Properties predicted by machine learning for known or invented materials (not calculations)

At the ML-RPBE level, the VCr₂Si(112) surface (I4/mmm) shows an adsorption energy of OH by RPBE of -1.29 eV.
At the ML-DFT-r2SCAN level, the (0001) surface of Mn3FeSi4 (R3) shows a surface energy of 2.02 J/m2.
At the ML-DFT-r2SCAN level, the (100) surface of HfAg3 (Pmmn) shows a work function of 4.43 eV.
According to ML-r2SCAN+rVV10, Sc(0001) on LaPO4(001) (monazite structure) (remark: this method failed a lab check) has a work of separation of 1.47 J/m².